Values estimated by a neural network for materials that may not exist (not calculations)

| Compound | Symmetry | System | Method | Remark | Result |
|---|---|---|---|---|---|
| ScPt₃ on α-Ga₂O₃(0001) | - | - | ML-r2SCAN with HSE06 band edges | this method failed a lab check | Schottky barrier Φ_n 0.6 eV |
| MgCd7O8 | Cm | Sm on Cd's site | ML-DFT-HSE06 | further charges may be stable; 4f levels left out | (+1/0) charge transition level above the VBM 1.4 eV |